Machine-learning estimates, not calculations

bixbyite In2O3, complex of substitutional S on the O sublattice and Si substituting for O | ML-HSE06 | binding energy (attraction positive) for S_O(0) + Si_O(+4) → S_O–Si_O(+4) 0.56 eV
monoclinic HfO2 (space group P21/c), nearest-neighbor pair of a Na atom at an interstitial site and N on the O site | ML-estimated HSE06 | binding energy (positive if they attract) (N_O(+2) + Na_i(+1) → N_O–Na_i(+3)) -0.39 eV